## SrCa2SbAs (space group P4mm)
ML-r2SCAN+rVV10 shifted to the HSE06 gap results
ordinary-ray index of refraction at a wavelength of 589 nm: 3.01